Machine-learning estimates, not calculations

Crystal; Functional; Interfacial work of separation [J/m^2]
cubic Cr(100) on tetragonal Zr₃Si(100); ML-predicted r²SCAN+rVV10; 2.94
hexagonal SrAs(10-10) on hexagonal BaAgSb(0001); ML-predicted r²SCAN+rVV10; 0.72
tetragonal Pd₄S(110) on tetragonal TiSb₂(101); ML-predicted r²SCAN+rVV10; 3.12
cubic SrMg(110) on orthorhombic ZrSi₂(021); ML-predicted r²SCAN+rVV10; 1.85